Surrogate-model predictions

With ML-predicted HSE06, we obtain for a single Cl atom replacing O and a single Li interstitial on neighbouring sites in β-Ga2O3 an energy lowering upon pairing, Cl_O(+1) + Li_i(+1) → Cl_O–Li_i(+2) of -0.35 eV.
Calculations on Ga on Si's site next to S on Si's site in zinc-blende SiGe (an ordered alloy) with surrogate HSE06 yield a binding energy of the pair in charge state 0 of 0.37 eV.
Calculations on the Ge-on-Zr substitution immediately neighbouring substitutional W on the Zr site in m-ZrO2 with ML-HSE06 yield an energy released by the reaction Ge_Zr(+1) + W_Zr(+2) → Ge_Zr–W_Zr(+3) of 0.04 eV.
Calculations on the nearest-neighbour configuration of an empty Al lattice site and an extra Be atom between lattice sites in sapphire (Al2O3) with estimated HSE06 (remark: shallow levels aren't counted) yield a +1/0 level relative to the VBM of 0.84 eV.
With ML-predicted HSE06, we obtain for a Cl_C substitution next to a sulfur atom occupying a carbon site in 4H-SiC a defect-pair binding energy for Cl_C(0) + S_C(+1) → Cl_C–S_C(+1) of 0.85 eV.
With ML-estimated HSE06, we obtain for P on O's site next to a vacancy of O in InGaZnO4 (P2/m) (an ordered alloy) (remark: shallow levels aren't counted) a thermodynamic charge transition level (+5/+3) from the valence band of 0.91 eV.
Calculations on a Sb atom occupying a Ga site paired with an extra, interstitial Be atom in wurtzite GaN (P63mc) with ML-HSE06 yield a binding energy (positive if they attract) (Fermi level at mid-gap) of -1.9 eV.
Calculations on Be on Al's site next to Ti on Al's site in rhombohedral LaAlO3 with estimated HSE06 yield a binding energy (positive if they attract) (Be_Al(-1) + Ti_Al(0) → Be_Al–Ti_Al(-1)) of 0.11 eV.
With surrogate HSE06, we obtain for a nearest-neighbor pair of an Al atom occupying a Hf site and Ag on the Hf site in ferroelectric orthorhombic HfO2 an energy released by the reaction Ag_Hf(-3) + Al_Hf(-1) → Ag_Hf–Al_Hf(-4) of -0.04 eV.
With ML-predicted HSE06, we obtain for substitutional Sc on the Ge site with the C_Ge substitutional defect as its nearest neighbour in alpha-quartz GeO2 (P3121) (remark: shallow levels aren't counted) a thermodynamic charge transition level (0/-1) from the valence band of 2.09 eV.
Calculations on Ca on Be's site next to a vacancy of O in alpha-BeO with estimated HSE06 yield a fixed-charge binding energy for Ca_Be(0) + v_O(-1) → Ca_Be–v_O(-1) of 3.02 eV.
Calculations on the F_O-N_O complex in bixbyite Sc2O3 with ML-estimated HSE06 (remark: shallow levels aren't counted) yield a +5/+3 ionization level above the VBM of 1.05 eV.